ML estimates for possibly hypothetical materials (not simulated directly).

Q: What does ML-r2SCAN+rVV10 with HSE06 band edges give for single-layer ZrS3 on a Cu(110) electrode (remark: this method failed a lab check)?
A: The Schottky barrier to the conduction band is 0.2 eV.

Q: What does ML-r2SCAN+rVV10 with HSE06 band edges give for single-layer PtTe2 on a ZrN(100) electrode (remark: this method failed a lab check)?
A: The Schottky barrier to the conduction band is 0.6 eV.

Q: What does ML-r2SCAN+rVV10 with HSE06 band edges give for single-layer ZrS2 on a Mo(110) electrode (remark: this method failed a lab check)?
A: The Schottky barrier to the conduction band is 0.6 eV.

Task: estimate the ML-r2SCAN+rVV10 with HSE06 band edges result for single-layer SnO on a Ni(111) electrode (remark: this method failed a lab check).
Answer: Schottky barrier to the conduction band 1.7 eV

Q: What does ML-r2SCAN+rVV10 with HSE06 band edges give for single-layer WSi2N4 on an IrTe2 electrode (remark: this method failed a lab check)?
A: The Schottky barrier to the conduction band is 2.0 eV.

Q: What does ML-r2SCAN+rVV10 with HSE06 band edges give for single-layer PdS2 on a CoSi2(111) electrode (remark: this method failed a lab check)?
A: The Schottky barrier to the conduction band is 0.8 eV.

Task: estimate the ML-r2SCAN+rVV10 with HSE06 band edges result for single-layer Bi2Se3 on a W(111) electrode (remark: this method failed a lab check).
Answer: Schottky barrier to the conduction band -0.5 eV

Q: What does ML-r2SCAN+rVV10 with HSE06 band edges give for monolayer PdSe2 on Zr(0001) (remark: this method failed a lab check)?
A: The Schottky barrier to the conduction band is 1.2 eV.

Task: estimate the ML-r2SCAN+rVV10 with HSE06 band edges result for single-layer GaS on a HfN(100) electrode (remark: this method failed a lab check).
Answer: Schottky barrier to the conduction band 0.6 eV

Task: estimate the ML-r2SCAN+rVV10 with HSE06 band edges result for single-layer Bi2Se3 on a W(110) electrode (remark: this method failed a lab check).
Answer: Schottky barrier to the conduction band -0.4 eV

Task: estimate the ML-r2SCAN+rVV10 with HSE06 band edges result for single-layer SnS2 on a Pb(100) electrode (remark: this method failed a lab check).
Answer: Schottky barrier to the conduction band 0.2 eV

Task: estimate the ML-r2SCAN+rVV10 with HSE06 band edges result for single-layer PtS2 on a VSe2 electrode (remark: this method failed a lab check).
Answer: Schottky barrier to the conduction band 0.9 eV

Task: estimate the ML-r2SCAN+rVV10 with HSE06 band edges result for monolayer WSSe (S side down) on Ir(111) (remark: this method failed a lab check).
Answer: Schottky barrier to the conduction band 0.8 eV

Task: estimate the ML-r2SCAN+rVV10 with HSE06 band edges result for single-layer ZrS3 on a Ga(010) electrode (remark: this method failed a lab check).
Answer: Schottky barrier to the conduction band 0.1 eV

Task: estimate the ML-r2SCAN+rVV10 with HSE06 band edges result for single-layer ZrNCl on a PdBi2 electrode (remark: this method failed a lab check).
Answer: Schottky barrier to the conduction band 0.1 eV

Q: What does ML-r2SCAN+rVV10 with HSE06 band edges give for single-layer PdS2 on a graphite electrode (remark: this method failed a lab check)?
A: The Schottky barrier to the conduction band is 0.7 eV.

Q: What does ML-r2SCAN+rVV10 with HSE06 band edges give for single-layer SnO on a Mg(0001) electrode (remark: this method failed a lab check)?
A: The Schottky barrier to the conduction band is 1.5 eV.

Q: What does ML-r2SCAN+rVV10 with HSE06 band edges give for single-layer MoSSe (Se side down) on a TaC(100) electrode (remark: this method failed a lab check)?
A: The Schottky barrier to the conduction band is 0.4 eV.

Q: What does ML-r2SCAN+rVV10 with HSE06 band edges give for single-layer WSi2N4 on a Ru(0001) electrode (remark: this method failed a lab check)?
A: The Schottky barrier to the conduction band is 1.0 eV.

Task: estimate the ML-r2SCAN+rVV10 with HSE06 band edges result for single-layer MoS2 on a Mg(10-10) electrode (remark: this method failed a lab check).
Answer: Schottky barrier to the conduction band 0.3 eV

Q: What does ML-r2SCAN+rVV10 with HSE06 band edges give for single-layer InSe on a HfN(100) electrode (remark: this method failed a lab check)?
A: The Schottky barrier to the conduction band is 0.4 eV.

Q: What does ML-r2SCAN+rVV10 with HSE06 band edges give for single-layer SnS on an In(101) electrode (remark: this method failed a lab check)?
A: The Schottky barrier to the conduction band is 0.8 eV.

Q: What does ML-r2SCAN+rVV10 with HSE06 band edges give for monolayer PtTe2 on HfN(100) (remark: this method failed a lab check)?
A: The Schottky barrier to the conduction band is 0.7 eV.

Task: estimate the ML-r2SCAN+rVV10 with HSE06 band edges result for monolayer BiOI on Sn(101) (remark: this method failed a lab check).
Answer: Schottky barrier to the conduction band -0.4 eV